Estimated by a model fitted to DFT

When a defect pair of vanadium at an interstitial site and C replacing O in θ-aluminum oxide is calculated with ML-HSE06 hybrid DFT (remark: shallow levels aren't counted), the (0/+1) charge transition level below the CBM is 3.01 eV.